Machine-learning estimates (not simulated directly):

When C-site Ir (IrC) in RbC₃O₃N₇ (#29) is calculated with ML-HSE06 (remark: further charges may be stable), the ε(0/+) − Ev is 1.1 eV.